Estimates, from a fitted model

compound | ML-estimated electronic dielectric constant
LuBr₃ (C2/m): 3.42
LuCrSnAs₂O₇: 4.02
BaLaAgSe₂Te: 7.0
YbZnAlSb₂O₅: 5.7
RbFe₃I₇: 4.41
I₂O₇: 3.90
MnNb₂Pb₃O₉: 6.0
Te0.95Br0.05Cl: 7.0
Er₂SnS₄.₈₅Se₀.₁₅: 7.8
Pb₀.₁Sn₀.₉S: 13.9
Hf₀.₄Y₀.₆O₁.₉ (Fm3̄m): 4.12
Sr₁.₉₆Ba₀.₀₄MnGaO₅.₅: 4.65
Cs₂Te₃: 6.8
NaPdPO4: 3.06
CsBr₀.₉Pd₀.₁ (Pm3̄m): 2.81
CuSbPbS1.3Se1.7: 12.2